ML-r2SCAN gives a dilute Sb solute in Nb [Im-3m] an enthalpy of solution from the pure element of -1.06 eV.

ML-r2SCAN gives Ba7PIr3RuAu4 [Cm] a plasma energy of 1.81 eV.

ML-HSE06 predicts that GeAsN3 [P21] has a predicted energy band gap of 4.01 eV.

ML-r2SCAN gives ReGe2 [P6422] a bulk modulus B of 183 GPa.

ML-r2SCAN+U gives Li4FeGeO6 [C2] an E_form of -2.01 eV per atom.

ML-r2SCAN+U gives TlFeW2O8 [P-3m1] (remark: without LO-TO splitting) a highest phonon wavenumber at q = 0 (without LO–TO splitting) of 1026 1/cm.

ML-r2SCAN with HSE06 band edges predicts that a vacancy on the Cr sublattice in Pb7HgCr8O32 [P1] (in the growth that favours it most) (remark: further charges may be stable) has an E_form (EF at midgap) of 4.27 eV.

ML-r2SCAN+rVV10 on a learned potential's paths predicts that diffusion of interstitial Se in NaSbSe2 [R-3m] (path: the easiest) has a barrier height for migration of 0.28 eV.

an ML model of a learned potential gives a-Ta16As27Se10S47 a specific mass of 4.03 g/cm3.

ML-r2SCAN predicts that RbLiSe [Imm2] has an electron band mass of 0.30 m₀.

ML-r2SCAN gives LaAgSi [P-6m2] a plasma energy of 2.16 eV.

ML-r2SCAN+rVV10 gives RbK2Sc9Te12 [P1] an E_form of -1.39 eV per atom.

ML-r2SCAN predicts that a Sr2MgWO6(110) slab [Fm-3m] has an ionization potential (IP) of 5.95 eV.

ML-r2SCAN gives Al4Cu2BHC8 [P-1] an ε_elec from r2SCAN of 7.64.

ML-r2SCAN+rVV10 gives a Tl5Hg2Se5(11-2) slab [C2/m] a surface formation energy of 0.33 J/m2.

ML-r2SCAN+rVV10 predicts that MoS2 monolayer supported on Cu(110) has an unrelaxed interfacial cleavage energy of 1.13 J/m2.